Rough figures, taken from calculations and perturbed at random

| Compound | System | Theory | Thermodynamic charge transition level (+2/+1) from the valence band [eV] |
|---|---|---|---|
| polar orthorhombic HfO2 | Ta-on-Hf substitution and the Si-on-Hf substitution side by side | approximate HSE06 | 0.57 |